Rough figures, taken from calculations and perturbed at random

Compound & System & Functional & Binding energy (positive if they attract) (S_O(+2) + Ti_Hf(0) → S_O–Ti_Hf(+2)) [eV] \\
\hline
monoclinic hafnium oxide & (S_O–Ti_Hf) defect complex & approximate HSE06 hybrid DFT & 0.83 \\